Surrogate-model predictions

ML-estimated r2SCAN+rVV10 predicts that Fe(100)/PdHg(110) has a work of separation of 2.53 J/m². ML-estimated r2SCAN+rVV10 predicts that TaSb$_2$(20$\bar{1}$)/YSi(111) has a work of separation of 1.57 J/m². ML-estimated r2SCAN+rVV10 gives 1T'-MoTe$_2$(001)/Fe(111) a work of separation of 1.55 J/m². ML-estimated r2SCAN+rVV10 gives TiRu(110)/MgB$_7$(011) (remark: this method failed a lab check: work of separation) a work of separation of 4.69 J/m². ML-estimated r2SCAN+rVV10 gives Sc$_3$InN(110)/GaAs(110) (remark: this method failed a lab check: work of separation) a work of separation of 1.77 J/m². ML-estimated r2SCAN+rVV10 predicts that LaMg(100)/TaS$_2$(0001) has a work of separation of 2.62 J/m². ML-estimated r2SCAN+rVV10 predicts that I4/mmm NbGa3(101) on P-3m1 TiTe2(0001) has a work of separation of 0.98 J/m². ML-estimated r2SCAN+rVV10 gives the interface between TiAl(101) and SiC(11$\bar{2}$0) (4H structure) (remark: this method failed its lab check) a work of separation of 3.57 J/m². ML-estimated r2SCAN+rVV10 gives CrO$_2$(110)/ScPt$_3$(110) a work of separation of 2.39 J/m². ML-estimated r2SCAN+rVV10 gives MnPd(001)/CaGeN$_2$(001) (remark: this method failed a lab check: work of separation) a work of separation of 2.94 J/m². ML-estimated r2SCAN+rVV10 gives P63/mmc Mg(10-10) on P63mc ZnO(10-10) (remark: this method failed a lab check: work of separation) a work of separation of 2.04 J/m². ML-estimated r2SCAN+rVV10 predicts that WSi$_2$(001)/AlInN$_2$(010) [wurtzite (10-10)] (remark: this method failed a lab check: work of separation) has a work of separation of 3 J/m². ML-estimated r2SCAN+rVV10 predicts that Cmcm CrB(010) on Pm-3m SrTl(110) has a work of separation of 2.26 J/m². ML-estimated r2SCAN+rVV10 gives the interface between Rh(111) and B-ended W$_2$B(001) (CuAl2 structure) (remark: this method has passed no lab check, and failed one on pairs that react) a work of separation of 4.95 J/m². ML-estimated r2SCAN+rVV10 gives ZrIr$_3$(111)/TbZn(110) a work of separation of 3.84 J/m². ML-estimated r2SCAN+rVV10 predicts that LuN (100) grown on Rb2PtCl6 (100) has a work of separation of 0.27 J/m².